Estimated by a model fitted to DFT

With estimated HSE06, we obtain for W on Hf's site next to interstitial Mn in polar orthorhombic HfO2 an energy lowering upon pairing, W_Hf(+2) + Mn_i(+1) → W_Hf–Mn_i(+3) of 0.35 eV. Calculations on a vanadium interstitial adjacent to a boron substitutional on gallium in GaAs with surrogate HSE06 yield a binding energy of the complex for B_Ga^× + vanadium_i^× ⇌ (B_Ga-vanadium_i)^× (positive if bound) of 0.26 eV.